## tetragonal Li$_2$Ti$_{10}$Mn$_3$Co$_{45}$ (No. 123)
ML-r2SCAN results
best-axis ρλ: 13 ×10⁻¹⁶ Ω m²

## orthorhombic Ti$_{20}$Nb$_4$Cu$_6$Sn$_3$ (No. 69)
ML-r2SCAN results
best-axis ρλ: 18 ×10⁻¹⁶ Ω m²

## Mg5MnSn4 (Cc)
ML-r2SCAN results
best-axis ρλ: 25 ×10⁻¹⁶ Ω m²

## BaTi2Ag4Au (R-3m)
ML-r2SCAN results
best-axis ρλ: 20 ×10⁻¹⁶ Ω m²

## Ca2IrSn8 (P4/mmm)
ML-r2SCAN results
best-axis ρλ: 28 ×10⁻¹⁶ Ω m²

## orthorhombic Er$_3$Zn$_3$Ga$_8$ (No. 71)
ML-r2SCAN results
best-axis ρλ: 17 ×10⁻¹⁶ Ω m²

## tetragonal SrAuAlSn$_2$ (No. 119)
ML-r2SCAN results
best-axis ρλ: 25 ×10⁻¹⁶ Ω m²

## tetragonal Mn$_4$AgCa$_8$ (No. 83)
ML-r²SCAN+rVV10 results
best-axis ρλ: 33 ×10⁻¹⁶ Ω m²

## trigonal Ni$_6$AgY (No. 156)
ML-r2SCAN results
best-axis ρλ: 12 ×10⁻¹⁶ Ω m²

## Hf9Ti16Cr8Ga3N12 (C2)
ML-r2SCAN results
best-axis ρλ: 28 ×10⁻¹⁶ Ω m²

## orthorhombic Ca$_3$Sn$_2$Zn (No. 62)
ML-r2SCAN results
best-axis ρλ: 37 ×10⁻¹⁶ Ω m²

## monoclinic Ca$_4$Rh$_3$Ge$_4$ (No. 12)
ML-r2SCAN results
best-axis ρλ: 16 ×10⁻¹⁶ Ω m²

## Sr10ZrTa7S2 (I4/mmm)
ML-r2SCAN results
best-axis ρλ: 31 ×10⁻¹⁶ Ω m²

## triclinic Pt$_3$Ga$_5$ (No. 2)
ML-r2SCAN results
best-axis ρλ: 16 ×10⁻¹⁶ Ω m²

## TeRhIn (Pnma)
ML-r2SCAN results
best-axis ρλ: 18 ×10⁻¹⁶ Ω m²

## tetragonal ScHfSb (No. 129)
ML-r²SCAN+rVV10 results
best-axis ρλ: 14 ×10⁻¹⁶ Ω m²

## Pt4IrZn (P4/mmm)
ML-r2SCAN results
best-axis ρλ: 6.0 ×10⁻¹⁶ Ω m²

## rhombohedral YCaPtZn (No. 160)
ML-r²SCAN+rVV10 results
best-axis ρλ: 14 ×10⁻¹⁶ Ω m²

## Fe2RhPd4Cu (P-31m)
ML-r2SCAN results
best-axis ρλ: 10 ×10⁻¹⁶ Ω m²

## orthorhombic YPtNi (No. 59)
ML-r2SCAN results
best-axis ρλ: 14 ×10⁻¹⁶ Ω m²

## La3HfMg6Ti2Ge8 (P-42m)
ML-r2SCAN results
best-axis ρλ: 32 ×10⁻¹⁶ Ω m²

## orthorhombic Ti$_2$AuGa$_3$ (No. 44)
ML-r2SCAN results
best-axis ρλ: 30 ×10⁻¹⁶ Ω m²

## tetragonal Nb$_8$Zn (No. 139)
ML-r2SCAN results
best-axis ρλ: 6.8 ×10⁻¹⁶ Ω m²

## rhombohedral Ba$_7$Lu$_3$Zn$_3$Au$_8$ (No. 160)
ML-r2SCAN results
best-axis ρλ: 28 ×10⁻¹⁶ Ω m²